Estimates, from a fitted model

For each compound: ML-estimated thermal conductivity [W/(m K)]; ML-estimated enthalpy of formation [eV per atom]; ML-estimated incompressibility [GPa]; ML-estimated Debye temperature [kelvin]
EuTi2HO6 is 2.91 -3.1 159 514
Cl1 F8 Rh1 Sr2 is 1.12 -2.8 49.3 275
CaCrS4 is 2.15 -1.1 47.6 314
cubic Ba₁.₈Ce₀.₀₀₁F₁.₂ (Fm3̄m) is 3.58 -2.5 22.7 147
K6 P5 Tb3 is 1.72 -0.9 31.0 230
As3 Cl10 Cs1 is 0.58 -1.0 9.4 147
Pt1 S4 Se2 Ta2 is 7.8 -0.9 55 216
RbGaTe2 (Fm-3m) is 1.18 -0.8 17.3 145
Nd3B5O12 is 4.41 -3.3 150 550
P7 Sr3 is 1.81 -0.9 41.3 303
K₀.₇₁Ti₀.₂₉RhSb is 7.8 -0.57 44.1 198
LiBr₀.₉₅Cl₀.₀₅ is 1.39 -1.8 26.8 261
Ca₁.₀₀₈Mg₀.₉₈₄Fe₀.₀₀₅Mn₀.₀₀₂₈Ti₀.₀₀₀₂C₂O₆ is 5.7 -2.4 98 581
Be1 N1 Na1 is 10.7 -0.75 73 656
As3 Ni4 Si1 is 19.0 -0.39 147 345
monoclinic VFe₁.₃₉₂Te₂.₅₅Se₀.₄₅ (P2₁/m) is 1.64 -0.37 38.3 193
Gd₀.₇₅Pr₀.₂₅Sb is 3.42 -1.3 60 226
NdCuSeO is 2.22 -2.2 87 274
K2 Se3 Si1 is 0.94 -1.2 16.9 171
Hg3 Mn1 Na6 Se14 Si3 is 0.56 -0.79 30.0 164
Pd3 Se6 Te3 Tl2 is 1.03 -0.27 34.3 164
CoNi2 is 139 -0.03 189 463
Co1 H2 O6 S2 is 2.39 -1.3 36.3 364
F4 H2 K2 Ni3 O12 Se3 is 1.74 -1.4 38.1 342